Calculated results with some random noise added

* monoclinic HfO2 in P21/c, one Lu atom in place of a host Hf atom and substitutional Mg on the Hf site on neighbouring sites: approximate HSE06 complex binding energy with E_F at mid-gap -0.63 eV